Estimates from a network trained on simulations for real and hypothetical materials

Crystal; Space group; Method; Incompressibility [GPa]
In2GaSe4; I-42m; ML-r2SCAN+rVV10; 30